Estimated by a model fitted to DFT

{"compound": "wurtzite AlN", "system": "Mg_Al-N_i complex", "method": "ML-predicted HSE06", "remark": "shallow levels aren't counted", "+1/0 charge-state transition energy above the VBM [eV]": 1.11}
{"compound": "wurtzite GaN", "system": "Mg_Ga-Ni_i complex", "method": "ML-predicted HSE06", "remark": "shallow levels aren't counted", "position of the 0/-1 level above the VBM [eV]": 2.46}
{"compound": "α-Al2O3", "space_group": "R-3c", "system": "one In atom in place of a host Al atom immediately neighbouring Cu at an interstitial site", "method": "surrogate HSE06", "remark": "shallow levels aren't counted", "transition level above valence band (+3/+2) [eV]": 0.78}
{"compound": "monoclinic HfO2", "system": "vacancy of Hf next to interstitial N", "method": "estimated HSE06", "remark": "shallow levels aren't counted", "location of ε(-1/-2) above the valence band edge [eV]": 2.12}
{"compound": "4H-SiC", "system": "complex of As substituting for Si and Sn at a C site", "method": "estimated HSE06", "remark": "shallow levels aren't counted", "+2/+1 level relative to the VBM [eV]": 0.18}
{"compound": "HfZrO4", "space_group": "Pc", "system": "single Ta atom replacing Hf as a nearest neighbour of the Ta_Hf substitutional defect, an ordered alloy", "method": "ML-estimated HSE06", "remark": "shallow levels aren't counted", "transition level above valence band (-2/-3) [eV]": 5.09}
{"compound": "bulk hexagonal BN", "system": "In substituting for B immediately neighbouring Be at an interstitial site", "method": "ML-HSE06", "remark": "shallow levels aren't counted", "ε(+1/0) referenced to the valence band edge [eV]": 3.23}
{"compound": "A-La2O3", "system": "vacancy left by a missing O atom paired with B substituting for La at nearest-neighbour distance", "method": "ML-estimated HSE06", "remark": "shallow levels aren't counted", "transition level above valence band (+2/+1) [eV]": 3.94}